Estimates, from a fitted model

Columns: ML-estimated formation enthalpy per atom [eV/atom]; ML-estimated volume per atom [Å³]; ML-estimated Debye temperature [K]; ML-estimated melting point [K]
As4S (I4/m) is -0.06, 23.7, 201, 627
CuF6Pd is -1.6, 11.93, 290, 729
SrTi is 0.10, 33.8, 189, 1140
TiH4Se2O10 is -1.3, 11.40, 361, 639
Zr0.9808Bi0.0192O2 is -3.8, 11.47, 567, 2748
CaEr2O4 is -3.7, 13.68, 409, 2395
Dy2Se3 is -2.1, 25.4, 235, 1923
AsCI is 0.70, 31.1, 128, 486